Neural-network predictions for known or invented materials (not simulated directly)

[ML-r2SCAN+rVV10] Al (111)/TiN (100) (remark: this method failed a lab check): work of separation = 1.27 J/m²
[ML-r2SCAN+rVV10] Zr₅Si₃ (10-10)/RbO (001) (remark: this method failed a lab check): work of separation = 0.41 J/m²
[ML-r2SCAN+rVV10] GaS (0001)/GaP (110) (remark: this method failed a lab check): work of separation = 0.21 J/m²
[ML-r2SCAN+rVV10] Co₂AlSi₂ (0001)/Ir₂P (110) (remark: this method failed a lab check): work of separation = 3.61 J/m²